crystal, space group, system, theory, remark, result
Zr₉SnW₂, "Pm, #6", -, ML-DFT-r2SCAN, -, ħω_p 2.38 eV
Pd₂Mg₂Sb, "P4/mbm, #127", -, ML-DFT-r2SCAN, -, ħω_p 5.61 eV
Ge₃P₄, "P31c, #159", phosphorus-on-germanium antisite defect, ML-DFT-HSE06, further charges may be stable, (+/0) defect level above the top of the valence band 1.06 eV
Re(0001) deposited on Li₂CO₃(001), -, -, ML-r2SCAN+rVV10, this method failed a lab check, reversible work per unit area to separate the interface into two free surfaces 0.46 J/m2